Rb₂PbPuSe₄ [P2/m]
functional: ML-HSE06 hybrid DFT
electronic permittivity: 6.54

Rb₄CaF₆ [R3̄c]
functional: ML-HSE06 hybrid DFT
electronic permittivity: 1.97

NaOCN [Cm]
functional: ML-r2SCAN meta-GGA
electronic permittivity: 2.20

BaV₂F₁₂ [C2]
functional: ML-HSE06 hybrid DFT
electronic permittivity: 2.33

Ge₇SiO₁₆ [C2]
functional: ML-HSE06, on the structure from r2SCAN
electronic permittivity in HSE06: 2.60

Cs₄KRbGa₂Sb₄ [Cc]
functional: ML-r2SCAN and r2SCAN+rVV10
electronic permittivity: 6.62

Tl₈BaCaTe₆ [P1̄]
functional: ML-r2SCAN and r2SCAN+rVV10
electronic permittivity: 12.1

PbHo₆O₄(PO₄)₄ [P1̄]
functional: ML-HSE06 hybrid DFT
electronic permittivity: 3.37

CsCd₂AlTe₄ [C222₁]
functional: ML-r2SCAN meta-GGA
electronic permittivity by r2SCAN: 6.17

C10H10BCl2F4Mo [Pmmn]
functional: ML-r2SCAN meta-GGA
electronic permittivity: 2.80

BiS₃IO₁₂ [I4̄2m]
functional: ML-r2SCANh
electronic permittivity: 3.22

SrCa₃Ga₂Fe₂Se₁₀ [Cc]
functional: ML-r2SCAN+U and HSE06
electronic permittivity: 6.02

LiLaO₂ [Pna2₁]
functional: ML-HSE06, on the structure from r2SCAN+U
electronic permittivity: 3.54

Ti₉TeIr₂O₂₄ [P2/c]
functional: ML-r2SCAN meta-GGA
electronic permittivity: 8.2

Ni₂BiV₃O₁₁ [P1̄]
functional: ML-HSE06 hybrid DFT
electronic permittivity: 4.84

WV₂BaO₆ [R3]
functional: ML-r2SCAN+U and HSE06
electronic permittivity: 5.83

ReMoSe₂S₂ [P3̄m1]
functional: ML-r2SCAN and r2SCAN+rVV10
electronic permittivity: 12.2

LiMg₂GaTe₄ [I4̄2m]
functional: ML-r2SCAN meta-GGA
electronic permittivity by r2SCAN: 5.70

BaLaAsS [R3m]
functional: ML-HSE06 hybrid DFT
electronic permittivity: 7.53

VSi₂B₂O₈ [P2₁/c]
functional: ML-HSE06 hybrid DFT
electronic permittivity: 2.76

Ba2CrAsO6 [Fm-3m]
functional: ML-HSE06 hybrid DFT
electronic permittivity: 4.72

Os₅As₄S₆ [Pccm]
functional: ML-r2SCAN meta-GGA
electronic permittivity by r2SCAN: 15.8

SrMg₃GeN₄ [Cm]
functional: ML-r2SCAN meta-GGA
electronic permittivity by r2SCAN: 5.19

Ba₂AuAs [Fm3̄m]
functional: ML-HSE06 hybrid DFT
electronic permittivity: 15.1